Machine-learning estimates for real and hypothetical materials (not simulated directly):

With ML-HSEsol, we obtain for MgSnSb2 (I-42d) an electronic permittivity of 11.3.